Surrogate-model predictions

## P-6m2 WN(0001) on I4/mcm Ta2Si(101)
estimated r²SCAN+rVV10 results
separation work: 6.15 J/m2

## SiO2 (100) [P41212] on cubic BAs (110)
estimated r²SCAN+rVV10 results
separation work: 2.34 J/m2

## cubic YbHg (110) on orthorhombic AlGaN2 (100) [wurtzite (11-20)]
estimated r²SCAN+rVV10 results
remark: this method failed a lab check: work of separation
separation work: 1.61 J/m2

## hexagonal PdTe (10-10) on orthorhombic Ru5Si3 (110)
estimated r²SCAN+rVV10 results
separation work: 2.54 J/m2

## WC-type MoP (10-11) on tetragonal AgLaOS (001)
estimated r²SCAN+rVV10 results
remark: this method failed a lab check: work of separation
separation work: 1.92 J/m2

## cubic SrTl (110) on cubic La2O3 (110)
estimated r²SCAN+rVV10 results
remark: this method failed a lab check: work of separation
separation work: 1.18 J/m2

## cubic Mo3Si (111) on hexagonal LaGa2 (10-11)
estimated r²SCAN+rVV10 results
separation work: 2.9 J/m2

## trigonal Ti3O (10-10) on orthorhombic TcP3 (100)
estimated r²SCAN+rVV10 results
remark: this method failed a lab check: work of separation
separation work: 3.39 J/m2

## orthorhombic SrCaSi (001) on cubic NaBr (100)
estimated r²SCAN+rVV10 results
separation work: 0.5 J/m2

## Pm-3m BaMoO3(110) on Pnma LaLuO3(100)
estimated r²SCAN+rVV10 results
remark: this method failed a lab check: work of separation
separation work: 2.73 J/m2

## rosiaite-type PbSb2O6 (11-20) on orthorhombic BaSiO3 (001)
estimated r²SCAN+rVV10 results
separation work: 1.29 J/m2

## fcc Ni (110) on tetragonal CuAl2 (101)
estimated r²SCAN+rVV10 results
separation work: 4.08 J/m2

## Pnma IrSi(011) on Fm-3m MgSe(100)
estimated r²SCAN+rVV10 results
remark: this method failed a lab check: work of separation
separation work: 0.7 J/m2

## bcc W (111) on tetragonal Hf5Te4 (100)
estimated r²SCAN+rVV10 results
separation work: 2.79 J/m2

## hexagonal Zr3Al3C5 (0001) on B2 YAg (111)
estimated r²SCAN+rVV10 results
separation work: 2.37 J/m2

## cubic SrMg (111) on trigonal Er2O2Se (0001)
estimated r²SCAN+rVV10 results
remark: this method failed a lab check: work of separation
separation work: 1.28 J/m2

## AlB2-type YbSi2 (11-20) on tetragonal K2MgH4 (001)
estimated r²SCAN+rVV10 results
remark: this method failed a lab check: work of separation
separation work: 0.53 J/m2

## cubic LaPt2 (100) on tetragonal Ba2HfS4 (001)
estimated r²SCAN+rVV10 results
remark: this method failed a lab check: work of separation
separation work: 1.13 J/m2

## cubic Nb3Sn (111) on rhombohedral ScCl3 (0001)
estimated r²SCAN+rVV10 results
remark: this method failed a lab check: work of separation
separation work: 0.48 J/m2

## Fd-3m LaPt2(110) on Pnma LaAsTe(001)
estimated r²SCAN+rVV10 results
remark: this method failed a lab check: work of separation
separation work: 1.96 J/m2

## tetragonal Zr3Ge (100) on tetragonal BaMoO4 (001)
estimated r²SCAN+rVV10 results
remark: this method failed a lab check: work of separation
separation work: 1.6 J/m2

## InTaO4 (−111) (wolframite type) with an Y (0001) overlayer
estimated r²SCAN+rVV10 results
remark: this method failed a lab check: a work of adhesion's change between two substrates
ideal work of separation (W_sep): 3.63 J/m2

## cubic SrO (100) on monoclinic PbTi3O7 (001)
estimated r²SCAN+rVV10 results
separation work: 1.19 J/m2

## TaN (11-20) [P-6m2] on wurtz-stannite Cu2CdSiSe4 (010)
estimated r²SCAN+rVV10 results
remark: this method failed a lab check: work of separation
separation work: 1.62 J/m2